Estimates for ideal, clean interfaces

crystal, functional, remark, ideal work of separation (W_sep) [J m-2]
Bi (0001) [R3̄m] with a CaAg (010) [Cmcm] overlayer, surrogate r2SCAN+rVV10, -, 1.08
LaAlO₃ (110) [Pm3̄m] with a TiIr₃ (110) [Pm3̄m] overlayer, surrogate r2SCAN+rVV10, this method failed a lab check: work of separation, 2.48
Ni₃Si (111) [Pm3̄m] with a Co₂MnSn (111) [Fm3̄m] overlayer, surrogate r2SCAN+rVV10, -, 4.06
Cu₂SnTe₃ (010) [Imm2] with a TiSi₂ (111) [Fddd] overlayer, surrogate r2SCAN+rVV10, -, 0.93
ZnSe (111)A [F4̄3m] with a Ru (0001) [P6₃/mmc] overlayer, surrogate r2SCAN+rVV10, this method failed a lab check: work of separation, 1.62
Ca₃SnO (100) [Pm3̄m] with a MgTa₂O₆ (100) [P4₂/mnm] overlayer, surrogate r2SCAN+rVV10, -, 1.05
Pmmn CuTe(001) on P63/mmc Sr(10-11), surrogate r2SCAN+rVV10, -, 1.61
Fm-3m VH2(110) on I222 Ag2BaSnSe4(001), surrogate r2SCAN+rVV10, this method failed a lab check: work of separation, 1.17